formula; space group; system; theory; remark; result
In0.25Ga0.75As0.6875Sb0.3125/Hg0.5Zn0.5S0.9375Se0.0625 heterojunction on a (001) In0.375Al0.625As substrate; -; -; ML-HSE06+SOC; this method failed a lab check; valence-band edge of In0.25Ga0.75As0.6875Sb0.3125 above that of Hg0.5Zn0.5S0.9375Se0.0625 1.2 eV
Zn2TeSe; R3m; N on Se's site; an ML model of the study of a defect (r2SCAN+rVV10, against HSE06's band edges); further charges may be stable; formation energy of the defect with the Fermi level at mid-gap, under growth conditions that favour it 1.6 eV
P63/mmc Ru(0001) on Fm-3m Au(100), fit 4; -; -; ML-r2SCAN+rVV10; this method failed a lab check; work of separation W_sep 3.5 J/m^2
I41/amd Mo2N(001) on Pnma NiGe(001); -; -; ML-r2SCAN+rVV10; this method failed a lab check; work of separation W_sep 2.7 J/m^2
La3AlCrS7; P63; (10-11) surface; ML-r2SCAN+rVV10; -; VBM depth below vacuum 4.3 eV
Lu3Al5O12; Ia-3d; neutral Al vacancy, Al-rich; ML-DFT (r2SCAN); -; formation energy E_f 12.3 eV
Sc2FeNi3Ge4; P-4m2; -; ML-DFT (r2SCAN); -; shear modulus of elasticity 47 GPa
InLiMg2S4; #121; Mg on the In site; ML-r2SCAN with HSE06 band edges; further charges may be stable; acceptor ionization energy (0/1-) 1.1 eV
FeC2N2Te2 homobilayer; -; -; ML-r2SCAN+rVV10; this method failed a lab check; ideal work of separation 0.25 J/m^2
InMoO6Sc; #60; -; ML-DFT (r2SCAN); -; formation energy per atom -2.5 eV atom⁻¹
a-SiO2/a-HfO2 heterostructure with a ternary oxide interlayer of 50 cation% Ge and 50 cation% V; -; -; ML-DFT (r2SCAN); "a learned potential made the glass; this method failed a lab check; the HfO2 is largely crystalline"; change in threshold voltage -0.18 V
Al0.375Ga0.625As/AlAs0.5P0.5 on GaAs(001); -; -; ML-HSE06+SOC; this method failed a lab check; conduction-band edge of AlAs0.5P0.5 above that of Al0.375Ga0.625As -0.4 eV
Pd2SbTe2; #194; (10-11) slab; ML-DFT (r2SCAN); -; work function Φ 4.8 eV
Hf3Mg20Ti2N20; P-1; -; ML-DFT (r2SCAN); without LO-TO splitting; highest Γ-point phonon frequency 771 1/cm
Cd(0001) on Y2O3(110) (bixbyite structure); -; -; ML-r2SCAN+rVV10 with HSE06 band edges; -; ΦBn 2.3 eV
LiZnN(110) (F-43m)/LiCl(100) (Fm-3m) junction; -; -; ML-r2SCAN+rVV10; this method failed a lab check; work of separation W_sep 0.8 J/m^2